Rough figures, taken from calculations and perturbed at random

Q: What does approximate HSE06 give for the +1 state of interstitial H in SiC (4H)?
A: The migration energy (within the (0 0 1) plane) is 0.72 eV.

Task: estimate the approximate r2SCAN result for B interstitial in the +1 charge state in SiGe (F-43m) (ordered zinc-blende).
Answer: activation energy for migration (in all three dimensions) 0.64 eV

Task: estimate the approximate r2SCAN result for Pd_Rh with a neighbouring V_Rh in fcc Rh.
Answer: migration barrier (in all three dimensions) 2 eV

Task: estimate the approximate r2SCAN result for the Ni_Ti–V_Ti complex in TiC (rock-salt) (remark: The search reached its limit of time before it had tried every likely hop, so a lower path is likelier than usual; The C atoms round a vacancy of Ti can bond to each other in many ways, of which a search meets only some).
Answer: energy barrier for diffusion (excluding formation) (in all three dimensions) 5.95 eV

Q: What does approximate HSE06 give for Au_i(+1) in rock-salt MgO?
A: The kinetic barrier to long-range diffusion (in all three dimensions) is 0.29 eV.

Q: What does approximate r2SCAN give for tin migration by the interstitial mechanism in Ga2O3 (C2/m) (β-phase, charge +2)?
A: The migration barrier (along [0 1 0]) is 1.62 eV.

Task: estimate the approximate HSE06 result for S_O with a neighbouring V_O, q = +2 in polar orthorhombic HfO2.
Answer: migration barrier (along [0 0 1]) 1.74 eV

Task: estimate the approximate r2SCAN result for As_N bound to a nearest-neighbour N vacancy in TaN (P-6m2) (WC-type).
Answer: activation energy for migration (within the (0 0 1) plane) 5.25 eV

Task: estimate the approximate r2SCAN result for mobile interstitial Sb with charge -1 in Si2N2O (Cmc21) (orthorhombic).
Answer: migration enthalpy (along [0 0 1]) 1.11 eV

Task: estimate the approximate r2SCAN result for interstitial Hf atoms carrying total charge +1 in diamond (unpaired electrons: 1) (remark: In r2SCAN a form with the displaced host atom further from the guest, or the host further rearranged, lies up to 1.2 eV below the lowest compact form).
Answer: migration enthalpy (in all three dimensions) 2.77 eV

Task: estimate the approximate r2SCAN result for migration of interstitial C in GaAs (F-43m) (zinc-blende, charge 0, unpaired electrons: 2) (remark: The search reached its limit of time before it had tried every likely hop, so a lower path is likelier than usual; If the spin changes on the way, to 0 unpaired electrons, the barrier in r2SCAN could be as low as 0.86 eV; If the spin changes on the way, to 0 unpaired electrons, the barrier in HSE06 could be as low as 0.87 eV).
Answer: rate-limiting migration barrier (in all three dimensions) 1.18 eV

Q: What does approximate HSE06 give for diffusing Sb interstitials carrying total charge -1 in litharge-type SnO?
A: The hopping barrier for long-range diffusion (within the (0 0 1) plane) is 0.28 eV.

Q: What does approximate HSE06 give for the -1 state of Cl on interstitial sites in bulk 2H-WSe2 (remark: r2SCAN's barrier changed by -0.29 eV from the smaller supercell to the larger, so it may not be converged in the cell's size)?
A: The migration barrier (within the (0 0 1) plane) is 1.75 eV.

Q: What does approximate HSE06 give for interstitially diffusing Fe with charge +3 in HfZrO4 (ordered ferroelectric, unpaired electrons: 1) (remark: If the spin changes on the way, to 3 unpaired electrons, the barrier in r2SCAN in the smaller cell could be as low as 2.37 eV; If the spin changes on the way, to 5 unpaired electrons, the barrier in r2SCAN could be as low as 2.23 eV; If the spin changes on the way, to 5 unpaired electrons, the barrier in HSE06 could be as low as 2.06 eV)?
A: The migration enthalpy (along [1 0 0]) is 3.17 eV.

Task: estimate the approximate HSE06 result for Sn interstitial in charge state +4 in hexagonal La2O3.
Answer: diffusion barrier (within the (0 0 1) plane) 1.24 eV

Q: What does approximate r2SCAN give for N interstitial with charge -3 in ZrO2 (tetragonal) (remark: With this defect the whole of the smaller supercell can distort from the tetragonal structure, and fall in r2SCAN by 1.6 eV; The lowest form's or the saddle's largest moves, in the smaller cell and then in HSE06, add up to over 0.8 Å, so HSE06's value is less sure)?
A: The rate-limiting migration barrier (in all three dimensions) is 1.83 eV.

Task: estimate the approximate r2SCAN result for vacancy-mediated Cl_S (V_S partner) [+1] in zinc-blende ZnS.
Answer: migration enthalpy (in all three dimensions) 2.39 eV

Task: estimate the approximate r2SCAN result for Cl hopping via vacancies in GeO2 (P3121) (α-quartz, on O's site, paired with a vacancy of O, charge +1).
Answer: migration enthalpy (along [0 0 1]) 3.53 eV

Task: estimate the approximate r2SCAN result for Co migration by the interstitial mechanism in AlN (P63mc) (wurtzite, charge +1, unpaired electrons: 2).
Answer: diffusion barrier (within the (0 0 1) plane) 2.01 eV

Q: What does approximate r2SCAN give for interstitial S atoms in charge state 0 in germanium?
A: The hopping barrier for long-range diffusion (in all three dimensions) is 1.41 eV.

Task: estimate the approximate HSE06 result for the +1 state of the Na interstitial in zinc-blende ZnTe.
Answer: migration barrier (in all three dimensions) 1.19 eV

Task: estimate the approximate r2SCAN result for interstitial vanadium diffusion in zinc-blende boron nitride (q=+2, unpaired electrons: 3) (remark: If the spin changes on the way, to 1 unpaired electrons, the barrier in r2SCAN could be as low as 1.42 eV; If the spin changes on the way, to 1 unpaired electrons, the barrier in HSE06 could be as low as 1.44 eV).
Answer: E_mig for 3D diffusion 2.01 eV

Task: estimate the approximate r2SCAN result for Si_Zn–V_Zn pair, q = 0 in wurtzite ZnO.
Answer: rate-limiting migration barrier (within the (0 0 1) plane) 2.64 eV

Q: What does approximate r2SCAN give for He migration by the interstitial mechanism in SnO2 (P42/mnm) (rutile, charge 0)?
A: The migration enthalpy (along [0 0 1]) is 0.43 eV.

Q: What does approximate r2SCAN give for Br_int, q = -1 in SiO2 (α-quartz) (remark: The lowest form's or the saddle's largest moves, in the smaller cell and then in HSE06, add up to over 0.8 Å, so HSE06's value is less sure)?
A: The migration energy (along [0 0 1]) is 0.17 eV.

Q: What does approximate r2SCAN give for interstitial Pt, q = +2 in LiTaO3 (rhombohedral)?
A: The rate-limiting migration barrier (in all three dimensions) is 1.53 eV.

Q: What does approximate r2SCAN give for the +1 state of Hf on interstitial sites in Si (diamond-cubic, unpaired electrons: 3) (remark: If the spin changes on the way, to 1 unpaired electrons, the barrier in r2SCAN could be as low as 2.18 eV; If the spin changes on the way, to 1 unpaired electrons, the barrier in HSE06 could be as low as 2.21 eV)?
A: The rate-limiting migration barrier (in all three dimensions) is 2.18 eV.

Q: What does approximate HSE06 give for interstitial Ni carrying total charge 0 in GaSb (zinc-blende)?
A: The diffusion barrier (in all three dimensions) is 0.47 eV.

Task: estimate the approximate r2SCAN result for Sb migration by the interstitial mechanism in InGaAs2 (P-4m2) (ordered zinc-blende, charge +1) (remark: The search reached its limit of time before it had tried every likely hop, so a lower path is likelier than usual).
Answer: long-range migration barrier (along [1 0 0]) 0.95 eV

Task: estimate the approximate r2SCAN result for interstitial Cl with charge -1 in HfSiO4 (zircon-type) (remark: In r2SCAN a form with the displaced host atom further from the guest, or the host further rearranged, lies up to 0.6 eV below the lowest compact form).
Answer: migration barrier (along [0 0 1]) 0.58 eV

Task: estimate the approximate HSE06 result for the interstitial Cu atom, q = +1 in ZrSiO4 (I41/amd) (zircon-type).
Answer: migration enthalpy (along [0 0 1]) 0.3 eV

Task: estimate the approximate r2SCAN result for Mn_int in the +3 charge state in α-Al2O3 (unpaired electrons: 2) (remark: If the spin changes on the way, to 4 unpaired electrons, the barrier in r2SCAN could be as low as 2.45 eV; In HSE06 the form with 4 unpaired electrons is 0.11 eV lower, and its own barrier is 2.27 eV).
Answer: migration barrier (in all three dimensions) 3.92 eV